Estimates, from a fitted model

ML-estimated bulk modulus (O7Ti2Pr2 (Fd-3m)): 225 gigapascals
ML-estimated bulk modulus (LaMnS3): 68 gigapascals
ML-estimated bulk modulus (LaSb3): 40.6 gigapascals
ML-estimated bulk modulus (NiIrF6): 33.0 gigapascals
ML-estimated bulk modulus (Ti0.88Ga0.12): 106 gigapascals
ML-estimated bulk modulus (MnCu0.04Mg0.96O3): 207 gigapascals